ML estimates for real and hypothetical materials.

Hf3Al3C5 (space group P63/mmc)
functional: ML-r2SCAN
elastic constant (C44): 176 GPa

I4/mmm Bi2O2Se(103) on P63/mmc Na3As(0001)
functional: ML-r2SCAN+rVV10
interface dipole: 1.6 eV

NaLuO2 (space group Pbam)
functional: ML-r2SCAN shifted to the HSE06 gap
refractive index at long wavelengths: 1.8

Mn15Ni47IrB (space group Imm2)
functional: ML-PBEsol
lead of parallel spins over the best other order: 9 meV per magnetic atom

Pd2AuTl (space group P4/mmm)
functional: ML-r2SCAN
bulk over shear modulus: 3.3

InAlVF6 (space group P312)
functional: ML-r2SCAN
distance to the next conduction band of its spin: 0.9 eV

Ca2RuGaN (space group P4/mmm)
functional: ML-r2SCAN
permittivity at 633 nm (ε2): 14

Ba5Mn15Ag6Ru4 (space group Pmm2)
functional: ML-r2SCAN
unscreened plasma energy of free electrons: 1.8 eV

Y6Zr6Sb2As4S3 (space group Cm)
functional: ML-r2SCAN+rVV10
absorption of a small sphere in water (700 to 1350 nm): 8.1 μm²/μm³

ScNi2GeP (space group I4mm)
functional: ML-r2SCAN
reflectance (450 nm): 45 %

BaInSn4 (space group Immm)
functional: ML-r2SCAN
elastic constant (C66): 23 GPa

CaRu2Sb2 (space group I4/mmm)
functional: ML-r2SCAN
hydrostatic bulk modulus: 98 GPa

KRbNb3Se5Cl7 (space group Cm)
functional: ML-r2SCAN
widest phonon gap: 22 cm-1

La2ScAl2Zn3Pd (space group R3m)
functional: ML-r2SCAN
elastic constant (C44): 34 GPa

La2Rh4GaAl (space group P4/mmm)
functional: ML-r2SCAN
interband ε2 (1.25 eV): 28

CaPd2Al2 (space group I4/mmm)
functional: ML-r2SCAN
resistivity times mean free path along best axis: 10 ×10⁻¹⁶ Ω m²